# Surrogate-model predictions for known or invented materials (not first-principles results)

We ran ML-r2SCAN+rVV10 on NbPo<sub>3</sub> in P2<sub>1</sub>/m and found that its vibrational free energy (100 K) is 9.7 meV/atom.
We ran ML-DFT-r2SCAN on Cu3SrBi2 in P-3m1 and found that its interband ε2 (0.75 eV) is 16.2.
When AgZn<sub>2</sub>GaTe<sub>4</sub> in Cm is calculated with ML-r2SCAN+rVV10, the predicted least direct gap is 0.32 eV.
When Hf<sub>3</sub>CuS<sub>6</sub>I<sub>7</sub> in P2<sub>1</sub>/c is calculated with ML-r2SCAN+rVV10 shifted to the HSE06 gap, the predicted onset above band gap is 0.176 eV.